Compound  Symmetry  Case  Method  Result
Ca5TaTiB  C2/m  -  ML-r2SCAN meta-GGA  elastic constant (C12) 20 GPa
Na2TaO2(AsO4)  C2/c  (100) slab  ML-r2SCAN meta-GGA  tensile surface stress averaged over directions 0.14 N/m